Estimates for ideal, clean interfaces

Task: estimate the ML-predicted r²SCAN+rVV10 result for NbAs(001) grown on Bi2OS2(001) (remark: this method failed a lab check: work of separation).
Answer: work of separation (WoS) 2.22 J/m2

Task: estimate the ML-predicted r²SCAN+rVV10 result for PdGa(100) grown on CoAsS(010) (remark: this method failed a lab check: work of separation).
Answer: work of separation (WoS) 1.28 J/m2

Task: estimate the ML-predicted r²SCAN+rVV10 result for Mg2V2O7(010) grown on KSnAs(10-10).
Answer: work of separation (WoS) 0.65 J/m2

Task: estimate the ML-predicted r²SCAN+rVV10 result for Bi(01-12) grown on hexagonal C(0001).
Answer: work of separation (WoS) 0.29 J/m2

Task: estimate the ML-predicted r²SCAN+rVV10 result for MnO2(110) grown on CuInSe2(101).
Answer: work of separation (WoS) 1.17 J/m2

Task: estimate the ML-predicted r²SCAN+rVV10 result for I-42d CuGaTe2(110) on Fddd Sc2Te3(001).
Answer: work of separation (WoS) 0.92 J/m2

Q: What does ML-predicted r²SCAN+rVV10 give for C2/c LuNbO4(010) on Fm-3m LiCl(100)?
A: The work of separation (WoS) is 0.93 J/m2.

Task: estimate the ML-predicted r²SCAN+rVV10 result for PdCu3(110) grown on PrBr3(10-11) (remark: this method failed a lab check: work of separation).
Answer: work of separation (WoS) 0.74 J/m2

Task: estimate the ML-predicted r²SCAN+rVV10 result for ZnAl2Se4(001) grown on BiOCl(001).
Answer: work of separation (WoS) 0.49 J/m2

Q: What does ML-predicted r²SCAN+rVV10 give for P6/mmm YCu5(10-10) on Pm-3m MgPd(100)?
A: The work of separation (WoS) is 3.5 J/m2.

Q: What does ML-predicted r²SCAN+rVV10 give for Cmce CoGe2(110) on Pm-3m CoAl(110)?
A: The work of separation (WoS) is 3.38 J/m2.

Task: estimate the ML-predicted r²SCAN+rVV10 result for Cu3Al(021) grown on AlB2-type YSi2(10-10).
Answer: work of separation (WoS) 2.35 J/m2

Q: What does ML-predicted r²SCAN+rVV10 give for a Pt(111)/Al-terminated 312 MAX-type Ti3AlC2(0001) stack (remark: this method has passed no lab check, and failed one on pairs that react)?
A: The interfacial cleavage energy is 4.86 J/m2.

Task: estimate the ML-predicted r²SCAN+rVV10 result for Mo2C(010) grown on rhombohedral LaAlO3(0001) (remark: this method failed a lab check: work of separation).
Answer: work of separation (WoS) 2 J/m2

Task: estimate the ML-predicted r²SCAN+rVV10 result for Pm-3m SrTl(111) on I4/mmm KAgO(101) (remark: this method failed a lab check: work of separation).
Answer: work of separation (WoS) 0.85 J/m2

Q: What does ML-predicted r²SCAN+rVV10 give for ZrSi2(010) grown on LaCu2(10-11)?
A: The work of separation (WoS) is 3.2 J/m2.

Task: estimate the ML-predicted r²SCAN+rVV10 result for Zn(0001) grown on NbRh3(100).
Answer: work of separation (WoS) 3.7 J/m2

Q: What does ML-predicted r²SCAN+rVV10 give for Ta2C(01-11) grown on LaTaO4(100) (remark: this method failed a lab check: work of separation)?
A: The work of separation (WoS) is 1.47 J/m2.

Task: estimate the ML-predicted r²SCAN+rVV10 result for Fe(111) grown on BAs(111)A (remark: this method failed a lab check: work of separation).
Answer: work of separation (WoS) 3.81 J/m2

Q: What does ML-predicted r²SCAN+rVV10 give for MgO(100) grown on PrOCl(001)?
A: The work of separation (WoS) is 0.32 J/m2.

Task: estimate the ML-predicted r²SCAN+rVV10 result for TiN(100) grown on Mg2SiO4(100) (remark: this method failed a lab check: work of separation).
Answer: work of separation (WoS) 1.17 J/m2

Task: estimate the ML-predicted r²SCAN+rVV10 result for Mo(100) grown on YN(100) (remark: this method failed a lab check: work of separation).
Answer: work of separation (WoS) 2.33 J/m2

Task: estimate the ML-predicted r²SCAN+rVV10 result for Ag2F(01-11) grown on rhombohedral GeTe(11-20) (remark: this method failed a lab check: work of separation).
Answer: work of separation (WoS) 1.03 J/m2

Q: What does ML-predicted r²SCAN+rVV10 give for C2/m Pt3Si(110) on P-3m1 Ta2C(0001)?
A: The work of separation (WoS) is 5.55 J/m2.